Surrogate-model predictions

wurtzite AlN (P63mc), Ge_Al-Cl_i complex by ML-estimated HSE06 => complex binding energy for total charge 0 0.8 eV
α-Al2O3 (R-3c), single F interstitial as a nearest neighbour of the Mg_Al substitutional defect by estimated HSE06 => binding energy of the pair in charge state 0 1.04 eV
diamond-cubic Ge (Fd-3m), one Ag atom in place of a host Ge atom immediately neighbouring substitutional As on the Ge site by surrogate HSE06 => energy released by the reaction Ag_Ge(-1) + As_Ge(+1) → Ag_Ge–As_Ge(0) 0.83 eV
InGaZnO4, Ar(i)^0, ordered crystalline by ML-estimated HSE06 => long-range migration barrier 1.07 eV
zinc-blende ZnS, 1NN complex of F at an interstitial site with O at an interstitial site by ML-estimated HSE06 => energy released by the reaction F_i(0) + O_i(0) → F_i–O_i(0) 0.8 eV
m-HfO2, Ag on Hf's site next to a vacancy of Hf by ML-predicted HSE06 => energy gain upon Ag_Hf(-3) + v_Hf(-4) → Ag_Hf–v_Hf(-7) -1.51 eV
monoclinic ZrO2, Ga on Zr's site next to interstitial Na by estimated HSE06 => binding energy (positive if they attract) (Fermi level at the conduction band's bottom) 0.77 eV
wurtzite GaN, Ga interstitial paired with a Ga atom at an interstitial site by surrogate HSE06 (remark: shallow levels aren't counted) => +5/+4 thermodynamic level (from VBM) 0.84 eV